At the ML-HSE06 level, the (131) surface of LiSr3IrO6 (C2/c) (from the bulk band edges) shows a VBM depth below vacuum of 3.72 eV.
At the ML-r2SCAN level, the (1 1 1) surface plane of Bi2Mo3O12 (Pbcn, No. 60) (from the bulk band edges) shows a VBM depth below vacuum of 7.38 eV.
According to ML-HSE06, the (1 1 0) surface plane of Tm2TiO5 (Cmc21, No. 36) (from the bulk band edges) (remark: 4f levels left out) has a VBM depth below vacuum of 7.01 eV.
At the ML-r2SCAN level, the (011) surface of NaAg3O4 (P21/c) (from the bulk band edges) shows a VBM depth below vacuum of 5.38 eV.
According to ML-HSE06, the (11-20) surface plane of ordered Cd0.5Hg0.5Se (P3m1, No. 156) (from the bulk band edges) has a VBM depth below vacuum of 5.85 eV.
According to ML-HSE06, the (0 0 1) surface plane of Bi2P4O13 (C2/c, No. 15) (from the bulk band edges) has a VBM depth below vacuum of 7.62 eV.
According to ML-r2SCAN, the (1 1 1) surface plane of Cr4Bi3SbSe3S9 (P-1, No. 2) (from the bulk band edges) has a VBM depth below vacuum of 5.18 eV.
At the ML-HSE06 level, the (1 1 -3) surface plane of Zr6Nb2O17 (C2, No. 5) (from the bulk band edges) shows a VBM depth below vacuum of 7.97 eV.
According to ML-HSE06, the (001) surface of CdMg2S3 (C2/m) (from the bulk band edges) has a VBM depth below vacuum of 6.22 eV.
According to ML-r2SCAN, the (331) surface of Ba2ZrSnO6 (Fm-3m) (from the bulk band edges) has a VBM depth below vacuum of 6.03 eV.
At the ML-r2SCAN level, the (11-23) surface plane of V2SeO8 (R-3c, No. 167) (from the bulk band edges) shows a VBM depth below vacuum of 8.69 eV.
At the ML-HSE06 level, the (0 1 -1) surface plane of Be4Hg8Te3Se9 (P1, No. 1) (from the bulk band edges) shows a VBM depth below vacuum of 5.72 eV.
According to ML-HSE06, the (100) surface of Na2CaSi (Aea2) (from the bulk band edges) has a VBM depth below vacuum of 2.40 eV.
According to ML-r2SCAN+rVV10, the (1 0 0) surface plane of Nd(NH2SO3)3·H2O (P-1, No. 2) (from the bulk band edges) (remark: 4f levels left out) has a VBM depth below vacuum of 7.68 eV.
At the ML-HSE06 level, the (1 1 0) surface plane of LaMgTiN3 (Pna21, No. 33) (from the bulk band edges) shows a VBM depth below vacuum of 3.68 eV.
According to ML-HSE06, the (001) surface of Li3Be3As2P (P4/nmm) (from the bulk band edges) has a VBM depth below vacuum of 3.32 eV.
According to ML-r2SCAN, the (2 1 1) surface plane of BaCaSi (F-43m, No. 216) (from the bulk band edges) has a VBM depth below vacuum of 2.70 eV.
At the ML-HSE06 level, the (0 0 1) surface plane of NiFeAs4O8 (P-4b2, No. 117) (from the bulk band edges) shows a VBM depth below vacuum of 5.46 eV.
At the ML-HSE06 level, the (1 0 0) surface plane of thoreaulite (SnTa2O6) (from the bulk band edges) shows a VBM depth below vacuum of 5.52 eV.
According to ML-HSE06, the (0 1 3) surface plane of CaHfV2O8 (Pnc2, No. 30) (from the bulk band edges) has a VBM depth below vacuum of 8.79 eV.
At the ML-r2SCAN+rVV10 level, the (010) surface of Sb2S3 (P-1) (from the bulk band edges) shows a VBM depth below vacuum of 5.88 eV.
According to ML-r2SCAN, the (1 1 -2) surface plane of Co2GeO5 (P21/c, No. 14) (from the bulk band edges) has a VBM depth below vacuum of 7.09 eV.
At the ML-r2SCAN level, the (1 1 1) surface plane of BePtS2 (P42/mmc, No. 131) (from the bulk band edges) shows a VBM depth below vacuum of 5.77 eV.
According to ML-r2SCAN, the (0 1 0) surface plane of Sr2LaSbO6 (P21/c, No. 14) (from the bulk band edges) has a VBM depth below vacuum of 5.92 eV.
According to ML-HSE06, the (021) surface of CsTmHgTe3 (Cmcm) (from the bulk band edges) (remark: 4f levels left out) has a VBM depth below vacuum of 4.64 eV.
At the ML-HSE06 level, the (101) surface of Y8AgIn7O24 (P-1) (from the bulk band edges) shows a VBM depth below vacuum of 6.68 eV.
According to ML-HSE06, the (1 1 0) surface plane of Mn2ZrSe4 (P4122, No. 91) (from the bulk band edges) has a VBM depth below vacuum of 5.83 eV.
According to ML-r2SCAN+rVV10, the (1 0 0) surface plane of SnBr2 (C2/m, No. 12) (from the bulk band edges) has a VBM depth below vacuum of 5.95 eV.
At the ML-r2SCAN level, the (010) surface of Sn3BiP2Se7 (Pc) (from the bulk band edges) shows a VBM depth below vacuum of 5.13 eV.
According to ML-HSE06, the (4 0 -3) surface plane of NaY(SO4)2 (P21/m, No. 11) (from the bulk band edges) has a VBM depth below vacuum of 9.14 eV.
At the ML-HSE06 level, the (1 0 1) surface plane of MgPH (C2, No. 5) (from the bulk band edges) shows a VBM depth below vacuum of 5.25 eV.
According to ML-r2SCAN, the (10-10) surface plane of Nd(ClO4)3 (P63/m, No. 176) (from the bulk band edges) (remark: 4f levels left out) has a VBM depth below vacuum of 9.48 eV.